ML estimates for possibly hypothetical materials (not calculations).

formula	symmetry	functional	stiffness matrix element C44 [GPa]
Ru₅(PO₄)₄	No. 2	ML-r²SCAN+U	62.6
TiIrBi	F-43m	ML-r2SCAN	51.0
CuNiPdIn	No. 216	ML-r2SCAN	76.4
Ag₂BeSnSe₃S	No. 8	ML-r²SCAN+rVV10	20.9
HgCo(NO3)F2	P63	ML-r²SCAN+U	10.8
La₂Rh₃PdAs₄	No. 166	ML-r2SCAN	51.6
AgSn15Te16	Im-3m	ML-r²SCAN+rVV10	18.0
Cs8K3RbAl4P8	Ibam	ML-r²SCAN+rVV10	8.3
W₂Rh₂N	No. 166	ML-r2SCAN	117.4
YPd4AuAl2	I4/mmm	ML-r2SCAN	61.7
Mg₄Mn₂Nb₃FeGe₃C	No. 123	ML-r2SCAN	77.6
Ta4Si2GeW4S	Cm	ML-r2SCAN	118.7
LuScAl₂O₆	No. 11	ML-r2SCAN	138.8
CaLa3Ir8	R3m	ML-r2SCAN	56.6
PRhS₄	No. 31	ML-r²SCAN+rVV10	2.6
Y₈Zr₂₇Sb₄Pd₆	No. 71	ML-r2SCAN	42.3
Fe3Ta4Ag	P4/mmm	ML-r2SCAN	67.0
Sc₅PSe₄	No. 87	ML-r²SCAN+rVV10	38.2
HfNbAu₄	No. 65	ML-r2SCAN	69.5
LaPd₃Ga	No. 74	ML-r2SCAN	31.7
SrPt₂B₂C	No. 139	ML-r2SCAN	56.9
Y₃Au₂Zn	No. 123	ML-r2SCAN	39.1
Sr₁₆Th₉InNi₂Sn₂	No. 164	ML-r2SCAN	15.9
CaRh2PdB	P4/mmm	ML-r2SCAN	50.0
LaMg5VSiO9	P-1	ML-r2SCAN	84.2
MoRhPdNi	No. 99	ML-r2SCAN	117.8
YZn₂Sn₂	No. 129	ML-r2SCAN	18.9
Y5SiSe4	I4/m	ML-r²SCAN+rVV10	29.6
Hf₆TiCr₂Si₂SnP₃	No. 107	ML-r2SCAN	85.1
TaHf5C6	C2/m	ML-r2SCAN	212.2
ScCu₃Zn	No. 11	ML-r2SCAN	44.3
ZrSiP	No. 129	ML-r2SCAN	70.4